Predictions of a model fitted to DFT for real and hypothetical materials (not calculations):

- Ca₃MgAs₁₂O₃₂ [C2/m]: ML-DFT-HSE06 energy of formation -1.57 eV per atom